Machine-learning estimates, not calculations

When Sn on Si's site next to interstitial Li in orthorhombic Si2N2O is calculated with ML-predicted HSE06, the binding energy (positive if they attract) (Sn_Si(-2) + Li_i(+1) → Sn_Si–Li_i(-1)) is 2.56 eV.
When Sn occupying one Al site immediately neighbouring one Mo atom in place of a host Al atom in w-AlN is calculated with surrogate HSE06 (remark: shallow levels aren't counted), the CBM-referenced depth of ε(+2/+1) is 2.74 eV.
We ran ML-HSE06 on substitutional chlorine on the nitrogen sublattice paired with oxygen at a nitrogen site in wurtzite GaN and found that its association energy for Cl_N(+2) + O_N(+1) → Cl_N–O_N(+3) is -0.82 eV.
We ran ML-estimated HSE06 on B on Zr's site next to Si on O's site in monoclinic ZrO2 (P21/c) (remark: shallow levels aren't counted) and found that its ε(+6/+5) above the valence band maximum is 0.02 eV.
When a pair made of Cu at an interstitial site and vanadium replacing Si in 4H-SiC is calculated with ML-DFT-HSE06, the binding energy ((vanadium_Si-Cu_i)^{-} formed from vanadium_Si^{-} + Cu_i^{0}, positive = bound) is 1.01 eV.
We ran estimated HSE06 on a Cd_Ga substitution beside C in place of one O atom in beta-Ga2O3 (remark: shallow levels aren't counted) and found that its +1/0 ionization level above the VBM is 2.88 eV.
We ran ML-estimated HSE06 on substitutional C on the O site and a single N atom replacing O on neighbouring sites in hexagonal La2O3 and found that its fixed-charge binding energy (q = +3) is 2.56 eV.
We ran ML-estimated HSE06 on Hf at an interstitial site next to the Li interstitial in HfO2 (Pca21) and found that its binding energy of the +1 complex is 0.32 eV.
We ran ML-predicted HSE06 on carbon replacing an oxygen atom next to chlorine in place of one oxygen atom in bixbyite In2O3 (Ia-3) and found that its charge-neutral pair binding energy is 0.11 eV.
We ran surrogate HSE06 on Sc substituting for Be and substitutional Zn on the Be site on neighbouring sites in wurtzite BeO and found that its binding energy (positive if they attract) (Fermi level at the valence band's top) is -0.53 eV.
When Al on Hf's site next to W on Hf's site in Hf0.5Zr0.5O2 in hafnia's polar orthorhombic form, with Hf and Zr in alternate (001) planes is calculated with ML-estimated HSE06 (remark: shallow levels aren't counted), the transition level above valence band (-4/-5) is 5.39 eV.
When Ti_N bound to a nearest-neighbour N vacancy in TaN (P-6m2) (WC-type) is calculated with ML-estimated r2SCAN, the activation energy for migration is 4.79 eV.
We ran estimated r2SCAN on Se on Te moving with a neighbouring V_Te, q = +2 in zinc-blende CdTe and found that its migration energy is 1.23 eV.
We ran estimated HSE06 on the Ag_Ti-K_i complex in rutile TiO2 (P42/mnm) and found that its binding energy (positive if they attract) (Ag_Ti(-1) + K_i(+1) → Ag_Ti–K_i(0)) is 0.33 eV.
When Mn_int, q = +1 in HfSiO4 (zircon-type) is calculated with estimated HSE06, the migration barrier is 0.61 eV.
When S_int(0) in YF3 (orthorhombic) is calculated with surrogate r2SCAN, the diffusion barrier is 0.55 eV.
We ran estimated HSE06 on Sb at a site normally held by Ca next to substitutional Sb on the Ca site in fluorite CaF2 (remark: shallow levels aren't counted) and found that its -2/-4 ionization level above the VBM is 8.98 eV.
When Ag in place of one Zn atom paired with a Fe_Zn substitution in wurtzite ZnO is calculated with ML-estimated HSE06, the pair binding energy (Ag_Zn(0) + Fe_Zn(+1) → Ag_Zn–Fe_Zn(+1)) is 0.37 eV.
When Cd migration by the interstitial mechanism in C (Fd-3m) (diamond-cubic, charge +2) is calculated with ML-predicted HSE06, the migration barrier is 2.61 eV.
We ran ML-predicted HSE06 on S on the P sublattice in the first coordination shell of Ba substituting for In in zinc-blende InP (F-43m) and found that its binding energy with pair and constituents neutral is 1.74 eV.
We ran surrogate r2SCAN on migration of interstitial Co in Sc2O3 (Ia-3) (bixbyite, charge +3) and found that its migration barrier is 2.14 eV.
We ran estimated HSE06 on the first-neighbour pair formed by substitutional W on the Zn site and the Ba-on-In substitution in crystalline InGaZnO4, with Ga and Zn ordered in rows and found that its binding energy of the pair in charge state +1 is 0.57 eV.
We ran estimated r2SCAN on vacancy-assisted S on Te sites (with V_Te) [+2] in ZnTe (F-43m) (zinc-blende) and found that its kinetic barrier to long-range diffusion is 1.43 eV.
We ran ML-estimated HSE06 on substitutional selenium on the oxygen sublattice paired with interstitial carbon in low quartz (SiO2) (remark: shallow levels aren't counted) and found that its ε(-1/-2) − E_V is 5.93 eV.